These calculated values have been blurred a little, so none is exact

{"compound": "corundum (Al2O3)", "system": "native O interstitial paired with a native O interstitial (O_i–O_i)", "method": "approximate HSE06 hybrid DFT", "charge-state transition level (0/+) referenced to the VBM [eV]": 1.2}
{"compound": "ferroelectric orthorhombic HfO2", "system": "F substitutional on O paired with an Al substitutional on Hf (F_O–Al_Hf)", "method": "approximate HSE06 hybrid DFT", "charge-state transition level (0/+) referenced to the VBM [eV]": 0.93}